Approximate values from a learned model for possibly hypothetical materials (not simulated directly).

[ML-r2SCAN, quasi-harmonic to first order] Sc3Ni2Os4 [I41/amd]: mean linear thermal expansion coefficient at 300 K from r2SCAN = 7 ×10⁻⁶ K⁻¹
[ML-r²SCAN] triclinic AgCuPO4 [P-1, triclinic]: average linear thermal expansion coefficient at 300 K = 12 ×10⁻⁶ K⁻¹
[ML-r²SCAN] Al8InAs7 [F-43m]: average linear thermal expansion coefficient at 300 K = 5 ×10⁻⁶ K⁻¹
[ML-r²SCAN] hexagonal YZn2 [P6/mmm, hexagonal]: average linear thermal expansion coefficient at 300 K = 15 ×10⁻⁶ K⁻¹
[ML-r2SCAN, quasi-harmonic to first order] Al17GeSb15MoP [I-43m]: mean linear thermal expansion coefficient at 300 K from r2SCAN = 5 ×10⁻⁶ K⁻¹
[ML-r²SCAN] orthorhombic U2Ge5B4 [Fmmm, orthorhombic]: average linear thermal expansion coefficient at 300 K = 10 ×10⁻⁶ K⁻¹
[ML-r2SCAN+rVV10] cubic YSb [Fm-3m, cubic]: average linear thermal expansion coefficient at 300 K = 10 ×10⁻⁶ K⁻¹
[ML-r2SCAN+rVV10, quasi-harmonic to first order] tetragonal ordered Hg0.5Zn0.5Te [P-4m2, tetragonal]: mean linear thermal expansion coefficient at 300 K from r2SCAN = 7 ×10⁻⁶ K⁻¹
[ML-r2SCAN, quasi-harmonic to first order] hexagonal Sr2SbTeIr2 [P6mm, hexagonal]: mean linear thermal expansion coefficient at 300 K from r2SCAN = 12 ×10⁻⁶ K⁻¹
[ML-r2SCAN, quasi-harmonic to first order] tetragonal Y3MgHgAu [P-42m, tetragonal]: mean linear thermal expansion coefficient at 300 K from r2SCAN = 14 ×10⁻⁶ K⁻¹
[ML-r2SCAN, quasi-harmonic to first order] orthorhombic Zr4TiZnN [Imma, orthorhombic]: mean linear thermal expansion coefficient at 300 K from r2SCAN = 7 ×10⁻⁶ K⁻¹
[ML-r²SCAN] ScU3Ga6Ni3Ru12 [Cmmm]: average linear thermal expansion coefficient at 300 K = 9 ×10⁻⁶ K⁻¹
[ML-r2SCAN+rVV10, quasi-harmonic to first order] tetragonal Al2GeTe [I-42d, tetragonal]: mean linear thermal expansion coefficient at 300 K from r2SCAN = 6 ×10⁻⁶ K⁻¹
[ML-r2SCAN, quasi-harmonic to first order] tetragonal LaRuGeSi2 [I4mm, tetragonal]: mean linear thermal expansion coefficient at 300 K from r2SCAN = 9 ×10⁻⁶ K⁻¹
[ML-r²SCAN] tetragonal Ti2O [I4_1/amd, tetragonal]: average linear thermal expansion coefficient at 300 K = 7 ×10⁻⁶ K⁻¹
[ML-r2SCAN+rVV10, quasi-harmonic to first order] Li3Sb [Fm-3m]: mean linear thermal expansion coefficient at 300 K from r2SCAN = 34 ×10⁻⁶ K⁻¹